Estimates, from a fitted model

ML-estimated Debye characteristic temperature [K]
Bi2EuPt2: 139
Co0.9Fe1.1MnGa (F-43m, cubic): 366
Fm-3m SnNbPC3: 357
Ni50Co27In16.08Ga6.92: 333
AgTe2: 167
FeCoPtPd: 313
Bi2Se2.76Te0.24: 177
BaFeP: 273
Al2Rh: 467
Ta1.6Rh1.4: 316
YZn9Co3: 360
Br4INaTc: 121
La2Ni2.76Cu0.24: 196
Ca2Co2Ga: 295
GeNiPt2: 281
HoSbPt: 262
AsMnTl: 167
HfPt2Sn: 191
Ag3I6Ir: 108
LuMo6Sn6: 357
AsKO6Te: 370
Ta3Mn7: 372
Co3Ga (Fm-3m, cubic): 369
NaPSr: 332
Cr5Ge: 528
Ga8Ho2Mn (P4/mmm, tetragonal): 310
Mn1.95Mo2Ir5Au0.2: 385
CaGa2Sb2: 250
PSSi: 282
ClBe13: 1051
AlCe2: 181
Cr2Rh: 441